Surrogate-model predictions

{"compound": "SmSF(001) covered by HfMo2(110)", "method": "estimated r2SCAN+rVV10", "remark": "this method failed a lab check: work of separation", "ideal work of separation [J/m2]": 2.3}
{"compound": "LiAlGe(110) covered by KPrS2(10-14)", "method": "estimated r2SCAN+rVV10", "ideal work of separation [J/m2]": 0.7}
{"compound": "LiPb(01-12) covered by SrHg(111)", "method": "estimated r2SCAN+rVV10", "ideal work of separation [J/m2]": 1.1}
{"compound": "SmRh(110) covered by Ni3S2(01-12)", "method": "estimated r2SCAN+rVV10", "ideal work of separation [J/m2]": 2.7}